A machine-learned model estimated all of the following values to approximate the stated functional; they are not calculations or measurements. Some random noise has been added.

With the ML-HSE06 functional, the binding energy E_b (neutral pair from neutral constituents, positive if bound) for a substitutional Ba atom complexed with a substitutional Ba atom (Ba_Si–Ba_Si) in elemental silicon works out to 2.63 eV.
For the binding energy of the complex (neutral pair from neutral constituents, positive if bound) of Cr on Ge's site next to interstitial N in diamond-cubic Ge (Fd-3m), ML-HSE06 yields about 2.5 eV.
Our ML-HSE06 estimate of the cluster binding energy (isolated neutral vacancy and dopants minus the neutral cluster) for a vacancy with three Ga and one Mg on neighbouring lattice sites in diamond cubic elemental silicon is 5.87 eV.
Q: What is the ML-HSE06 binding energy (neutral pair from neutral constituents, energy released on pairing) for Mn on a lattice site paired with Mo in an interstitial position in diamond-cubic Ge (Fd-3m, No. 227)? A: about 2.7 eV.
The entry for an Y–Pt defect pair (Y$_{\mathrm{Ge}}$–Pt$_{\mathrm{i}}$) in α-germanium records the ML-HSE06 binding energy (positive if they attract) (between neutral defects) as 3.0 eV.
Modelling H on Ge's site next to P on Si's site in zinc-blende SiGe (F-43m, an ordered alloy) with ML-HSE06, one finds that the E$_{b}$ (neutral defects, positive means attraction) is about 2.06 eV.
At the ML-HSE06 level, the sequential binding energy (energy with which the preformed neutral cluster holds one further neutral interstitial) for a single manganese interstitial trapped by the As4V complex in elemental silicon is 1.74 eV.
Estimated pair binding energy (energy released on pairing) for neutral defects for substitutional chromium on the silicon site neighboring interstitial tungsten in zinc-blende Si0.5Ge0.5 (F-43m, cubic, an ordered alloy) (ML-HSE06): about 2.0 eV.
ML-HSE06 | interstitial Cu next to interstitial Zn in diamond-cubic Ge (Fd-3m) | Eb (neutral defects, isolated defects minus complex) | 0.81 eV
With the ML-HSE06 functional, the binding energy (positive if they attract) (between neutral defects) for an aluminum dopant on a silicon site complexed with a zinc interstitial defect in zinc-blende Si$_{0.5}$Ge$_{0.5}$ (F$\bar{4}$3m, ordered alloy phase) works out to about 1.51 eV.
Using ML-HSE06, we find that the binding energy of the added interstitial for an extra oxygen atom between lattice sites bound to a vacancy with four S on neighbouring lattice sites in Ge (remark: all defects neutral) is 1.10 eV.
